Estimates, from a fitted model

Columns: ML-estimated band gap [electronvolts]; ML-estimated enthalpy of formation ΔH_f [eV/atom]; ML-estimated volume per atom [Å³]; ML-estimated modulus of compression [GPa]
Sr2TePdO6, 2.2, -2.1, 13.06, 137
Al1.4In0.6Se3 (R-3m, No. 166), 2.4, -1.0, 26.0, 32.7
Lu4Mn2Co2Rh2O15, 1.3, -2.5, 10.84, 191
Rb2GeCl4Br2 (Fm-3m, No. 225), 3.0, -1.5, 29.1, 13.3
Dy4Se3O4, 1.8, -3.1, 18.04, 94
Ba5Sc0.06V2.94O12F, 4.0, -3.2, 17.26, 66
Cs0.9In0.9Sn0.1Se2, 2.3, -1.0, 34.5, 17.7
CaCu3Re3RuO12, 0.59, -1.6, 11.28, 180
Bi0.03Sb0.97Br3, 2.9, -0.63, 34.3, 10.7
F-43m Al0.94Ga0.06N, 5.6, -1.6, 10.53, 206
Hg0.8Mg0.2Te, 0.26, -0.32, 33.3, 40.2
H6RhC6Nb2ClO2, 2.5, -0.51, 12.90, 20.4
RbVAg0.16Cu1.84S4, 1.4, -0.9, 22.9, 30.1
Cs3Nb1.25Ta0.75AsSe11, 1.4, -0.8, 31.2, 17.0
Ta2.4Nb0.6Gd7O18, 4.3, -3.6, 13.46, 138
InSe0.7S0.3I, 2.2, -0.63, 33.9, 17.9